Approximate values from a learned model for materials that may not exist.

According to ML-DFT (r2SCAN), amorphous Al43Hf31W26 oxide (remark: a learned potential made the glass) has a static dielectric constant of 11.5.

According to ML-DFT (r2SCAN), amorphous Al–Na–Ti–O (28.9 at.% Al, 9.9 at.% Na, 4.3 at.% Ti and 56.9 at.% O) (remark: a learned potential made the glass) has a static dielectric constant of 8.7.

According to ML-DFT (r2SCAN), amorphous Hf–Si–Al–O (16.7 at.% Hf, 9.7 at.% Si, 8.3 at.% Al and 65.3 at.% O) (remark: a learned potential made the glass) has a static dielectric constant of 11.2.

According to ML-DFT (r2SCAN), amorphous Mo48Se52 (remark: a learned potential made the glass) has a static dielectric constant of 15.6.

According to ML-DFT (r2SCAN), amorphous Sc45B30Hf25 oxide (remark: a learned potential made the glass) has a static dielectric constant of 14.6.

At the ML-DFT (r2SCAN) level, amorphous W2Se3 (remark: a learned potential made the glass) shows a static dielectric constant of 14.1.

At the ML-DFT (r2SCAN) level, amorphous Si–Sr–Al–O (21.9 at.% Si, 14.2 at.% Sr, 2.3 at.% Al and 61.5 at.% O) (remark: a learned potential made the glass) shows a static dielectric constant of 7.9.

At the ML-DFT (r2SCAN) level, amorphous Zn72Hf13C10Si5 oxynitride with 29% N (remark: a learned potential made the glass) shows a static dielectric constant of 14.1.

According to ML-DFT (r2SCAN), amorphous AlGeSeS (atomic ratio Al:Ge:Se:S = 48:20:24:8) (remark: a learned potential made the glass) has a static dielectric constant of 12.8.

According to ML-DFT (r2SCAN), amorphous Si–Ge–O (24.7 at.% Si, 8.7 at.% Ge and 66.7 at.% O) (remark: a learned potential made the glass) has a static dielectric constant of 4.20.

According to ML-DFT (r2SCAN), amorphous TiSe (atomic ratio Ti:Se = 9:91) (remark: a learned potential made the glass) has a static dielectric constant of 9.7.

According to ML-DFT (r2SCAN), amorphous Al–Hf–Si–O (15.4 at.% Al, 14 at.% Hf, 6.5 at.% Si and 64.1 at.% O) (remark: a learned potential made the glass) has a static dielectric constant of 11.2.

According to ML-DFT (r2SCAN), amorphous Si–Zn–O–N (28.9 at.% Si, 7.7 at.% Zn, 58.9 at.% O and 4.4 at.% N) (remark: a learned potential made the glass) has a static dielectric constant of 5.29.

At the ML-DFT (r2SCAN) level, amorphous Al56Zr31La13 oxide (remark: a learned potential made the glass) shows a static dielectric constant of 15.6.

At the ML-DFT (r2SCAN) level, amorphous Se43Sb57 (remark: a learned potential made the glass) shows a static dielectric constant of 37.5.

According to ML-DFT (r2SCAN), amorphous Si18Sb14Se37Te31 (remark: a learned potential made the glass) has a static dielectric constant of 14.3.

According to ML-DFT (r2SCAN), amorphous Hf–Al–Ta–O–N (21.8 at.% Hf, 10.1 at.% Al, 7 at.% Ta, 30.5 at.% O and 30.5 at.% N) (remark: a learned potential made the glass) has a static dielectric constant of 21.4.

According to ML-DFT (r2SCAN), amorphous Al–Sn–Ge–Ga–O (19.2 at.% Al, 10.7 at.% Sn, 4.4 at.% Ge, 2.6 at.% Ga and 63 at.% O) (remark: a learned potential made the glass) has a static dielectric constant of 10.8.

At the ML-DFT (r2SCAN) level, amorphous W–Ta–O (14.3 at.% W, 12.2 at.% Ta and 73.5 at.% O) (remark: a learned potential made the glass) shows a static dielectric constant of 14.6.

At the ML-DFT (r2SCAN) level, amorphous Sn–W–Ga–O (24.9 at.% Sn, 4.5 at.% W, 2.9 at.% Ga and 67.7 at.% O) (remark: a learned potential made the glass) shows a static dielectric constant of 14.3.

According to ML-DFT (r2SCAN), amorphous GeAsSe (atomic ratio Ge:As:Se = 34:31:35) (remark: a learned potential made the glass) has a static dielectric constant of 16.1.

At the ML-DFT (r2SCAN) level, amorphous Si–Ge–B–Al–O (15.5 at.% Si, 7.8 at.% Ge, 6.4 at.% B, 5.7 at.% Al and 64.7 at.% O) (remark: a learned potential made the glass) shows a static dielectric constant of 4.54.

According to ML-DFT (r2SCAN), amorphous Zn51Al37Ga6Ge6 oxide (remark: a learned potential made the glass) has a static dielectric constant of 10.4.

According to ML-DFT (r2SCAN), amorphous Sb5Se77Te18 (remark: a learned potential made the glass) has a static dielectric constant of 15.6.